# Surrogate-model predictions for possibly hypothetical materials

1. KLiAgPS4 (0 0 1) (P-42_1m): ML-r2SCAN+rVV10 ionization potential 5.01 eV
2. V2SiAs (Cmcm): ML-r2SCAN bulk modulus 133 GPa